Machine-learning estimates, not calculations

* zincite (OZn), Hf(Zn)-V(Zn): ML-predicted HSE06 Eb (> 0 is attractive) for n-type limit, EF = Ec 2.23 eV